Estimated by a model fitted to DFT

cubic LiCl(100) deposited on hexagonal Na3P(0001) by ML-estimated r2SCAN+rVV10 => interfacial work of separation 0.3 J/m²
hexagonal BeO(11-20) deposited on rhombohedral Ca2PI(10-14) by ML-estimated r2SCAN+rVV10 => interfacial work of separation 0.4 J/m²
tetragonal HgCdTe2(001) [zincblende (100)] deposited on tetragonal Sr4P2O(001) by ML-estimated r2SCAN+rVV10 => interfacial work of separation 0.8 J/m²
rhombohedral Ti2O3(01-12) deposited on fcc Co(110) by ML-estimated r2SCAN+rVV10 => interfacial work of separation 3 J/m²
P21/m Ta2Se3(10-1) on P-3m1 La2O3(0001) by ML-estimated r2SCAN+rVV10 (remark: this method failed a lab check: work of separation) => interfacial work of separation 0.6 J/m²
bcc K(111) deposited on cubic ZrO2(111) by ML-estimated r2SCAN+rVV10 (remark: this method failed a lab check: work of separation) => interfacial work of separation 0.6 J/m²
rhombohedral Ni3C(10-14) deposited on orthorhombic YGe3(010) by ML-estimated r2SCAN+rVV10 => interfacial work of separation 3.9 J/m²
Pnma Sn2S3(101) on F-43m SiGe(110) by ML-estimated r2SCAN+rVV10 => interfacial work of separation 0.7 J/m²